the interface between NiRe and a-ZrO$_2$ was studied in ML-r²SCAN (remark: a learned potential made the glass; this method failed a lab check), where its effective metal work function equals 4.32 eV. Within ML-r²SCAN, the interface between AlMo and a-HfSiO$_4$ (remark: a learned potential made the glass; this method failed a lab check) is found to have an effective metal work function of 3.98 eV. Within ML-r²SCAN, the interface between CoPb and a-ZrO$_2$ (remark: a learned potential made the glass; this method failed a lab check) is found to have an effective metal work function of 4.22 eV. the interface between NbSn and a-SiO$_2$ was studied in ML-r²SCAN (remark: a learned potential made the glass; this method failed a lab check), where its effective metal work function equals 4.45 eV. the interface between crystalline HfNb and a-ZrO$_2$ was studied in ML-r²SCAN (remark: a learned potential made the glass; this method failed a lab check), where its effective metal work function equals 3.62 eV. largely disordered LuNb on amorphous Al2O3 was studied in ML-r²SCAN (remark: a learned potential made the glass; this method failed a lab check), where its effective metal work function equals 3.38 eV. the interface between Pt$_3$Tc and a-SiO$_2$ was studied in ML-r²SCAN (remark: a learned potential made the glass; this method failed a lab check), where its effective metal work function equals 4.96 eV. Within ML-r²SCAN, crystalline Mo3NbC4 on amorphous HfSiO4 with 7 O/nm² between them (remark: a learned potential made the glass; this method failed a lab check) is found to have an effective metal work function of 4.77 eV. Mn3Zr on amorphous HfO2 was studied in ML-r²SCAN (remark: a learned potential made the glass; this method failed a lab check), where its effective metal work function equals 3.65 eV. Within ML-r²SCAN, the interface between Tc and a-Al$_2$O$_3$ (remark: a learned potential made the glass; this method failed a lab check) is found to have an effective metal work function of 4.22 eV. the interface between Co$_3$Zn and a-ZrO$_2$ was studied in ML-r²SCAN (remark: a learned potential made the glass; this method failed a lab check), where its effective metal work function equals 4.12 eV. the interface between largely disordered Zr and a-Al$_2$O$_3$, with 2 O/nm² at the interface was studied in ML-r²SCAN (remark: a learned potential made the glass; this method failed a lab check), where its effective metal work function equals 3.59 eV. crystalline MoTc on amorphous ZrO2 was studied in ML-r²SCAN (remark: a learned potential made the glass; this method failed a lab check), where its effective metal work function equals 4.08 eV. Within ML-r²SCAN, the interface between Ag$_3$Re and a-HfO$_2$, with 2 O/nm² at the interface (remark: a learned potential made the glass; this method failed a lab check) is found to have an effective metal work function of 4.64 eV. Within ML-r²SCAN, the interface between IrLu and a-ZrO$_2$ (remark: a learned potential made the glass; this method failed a lab check) is found to have an effective metal work function of 3.69 eV. the interface between crystalline HfTiC$_2$ and a-HfO$_2$, with 2 O/nm² at the interface was studied in ML-r²SCAN (remark: a learned potential made the glass; this method failed a lab check), where its effective metal work function equals 3.82 eV. Within ML-r²SCAN, the interface between Sn$_3$Os and a-Al$_2$O$_3$ (remark: a learned potential made the glass; this method failed a lab check) is found to have an effective metal work function of 4.29 eV. Within ML-r²SCAN, the interface between Hf$_3$Sr and a-ZrO$_2$, with 7 O/nm² at the interface (remark: a learned potential made the glass; this method failed a lab check) is found to have an effective metal work function of 3.46 eV. the interface between crystalline TiC and a-HfSiO$_4$ was studied in ML-r²SCAN (remark: a learned potential made the glass; this method failed a lab check), where its effective metal work function equals 5.04 eV. Within ML-r²SCAN, Rh3Hf on amorphous Al2O3 (remark: a learned potential made the glass; this method failed a lab check) is found to have an effective metal work function of 4.50 eV. Within ML-r²SCAN, the interface between crystalline Zr$_3$NbN$_4$ and a-ZrO$_2$ (remark: a learned potential made the glass; this method failed a lab check) is found to have an effective metal work function of 3.48 eV. the interface between crystalline W$_3$TiRh$_4$ and a-Al$_2$O$_3$ was studied in ML-r²SCAN (remark: a learned potential made the glass; this method failed a lab check), where its effective metal work function equals 4.52 eV. Within ML-r²SCAN, the interface between largely disordered Hf$_3$Ni and a-HfO$_2$, with 7 O/nm² at the interface (remark: a learned potential made the glass; this method failed a lab check) is found to have an effective metal work function of 3.54 eV. Within ML-r²SCAN, the interface between Cu$_3$Co and a-ZrO$_2$ (remark: a learned potential made the glass; this method failed a lab check) is found to have an effective metal work function of 4.14 eV. Within ML-r²SCAN, crystalline Al3HfN4 on amorphous ZrO2 with 4.5 O/nm² between them (remark: a learned potential made the glass; this method failed a lab check) is found to have an effective metal work function of 3.67 eV. the interface between largely disordered BaRu and a-ZrO$_2$ was studied in ML-r²SCAN (remark: a learned potential made the glass; this method failed a lab check), where its effective metal work function equals 3.46 eV. Mn3Lu on amorphous ZrO2 with 2 O/nm² between them was studied in ML-r²SCAN (remark: a learned potential made the glass; this method failed a lab check), where its effective metal work function equals 3.65 eV. the interface between Hf$_3$Be and a-Al$_2$O$_3$ was studied in ML-r²SCAN (remark: a learned potential made the glass; this method failed a lab check), where its effective metal work function equals 3.66 eV. PdY on amorphous ZrO2 was studied in ML-r²SCAN (remark: a learned potential made the glass; this method failed a lab check), where its effective metal work function equals 3.59 eV. the interface between largely disordered NiTa and a-HfO$_2$ was studied in ML-r²SCAN (remark: a learned potential made the glass; this method failed a lab check), where its effective metal work function equals 3.90 eV. the interface between Pt$_3$Ru and a-HfO$_2$ was studied in ML-r²SCAN (remark: a learned potential made the glass; this method failed a lab check), where its effective metal work function equals 4.97 eV. crystalline MoMnC2 on amorphous Al2O3 with 2 O/nm² between them was studied in ML-r²SCAN (remark: a learned potential made the glass; this method failed a lab check), where its effective metal work function equals 4.30 eV.